Estimated by a model fitted to DFT

surrogate HSE06 predicts that interstitially diffusing Fe [+4] in monoclinic ZrO2 has a migration barrier of 2.64 eV.
ML-estimated r2SCAN gives interstitially diffusing Au, q = -1 in Ge (diamond-cubic) a diffusion barrier of 0.55 eV.
ML-predicted HSE06 gives Pd migration by the interstitial mechanism in CdTe (F-43m) (zinc-blende, charge 0) an energy barrier for diffusion (excluding formation) of 0.4 eV.
ML-predicted HSE06 gives Cl on C's site next to interstitial Na in 4H-SiC (P63mc) (remark: shallow levels aren't counted) a E_C − ε(+3/+2) of 1.69 eV.